| Crystal | Symmetry | Functional | Result |
|---|---|---|---|
| S2I2O11 | No. 14 | ML-DFT-r2SCAN | electronic permittivity by r2SCAN 3.6 |
| Sc6P4S19 | C2221 | ML-DFT-r2SCAN | electronic permittivity by r2SCAN 5.7 |
| Mg2HgSeS2 | No. 36 | ML-DFT-r2SCAN | electronic permittivity by r2SCAN 5.0 |
| LiPtO2 | P2/m | ML-DFT-r2SCAN | electronic permittivity by r2SCAN 7.0 |
| Ga2AlNa3Si3O12 | No. 81 | ML-DFT-r2SCAN | electronic permittivity by r2SCAN 2.5 |
| AgCo4NaO8 | No. 2 | ML-r2SCAN+U | electronic permittivity 7.3 |
| Sn3Ca2O8 | No. 186 | ML-DFT-r2SCAN | electronic permittivity 3.4 |
| Al2SeO6 | No. 136 | ML-DFT-HSE06 | electronic permittivity 3.6 |
| BeCdSeS | No. 9 | ML-DFT-HSE06 | electronic permittivity 5.6 |
| TlCsO2 | No. 122 | ML-DFT-r2SCAN | electronic permittivity by r2SCAN 4.5 |
| Bi2Cu2TlRb3I12 | No. 174 | ML-DFT-HSE06 | electronic permittivity 4.9 |
| LuHS | No. 6 | ML-DFT-HSE06 | electronic permittivity 6.6 |
| In4Rb12Sb7As | No. 72 | ML-r2SCAN and r2SCAN+rVV10 | electronic permittivity 6.9 |
| KH2PO3S | Cm | ML-r2SCAN and HSE06 | electronic permittivity 2.6 |
| Ce2CaO5 | No. 59 | ML-DFT-r2SCAN | electronic permittivity 5.1 |
| SnTiO4 | No. 13 | ML-DFT-r2SCAN | electronic permittivity by r2SCAN 5.2 |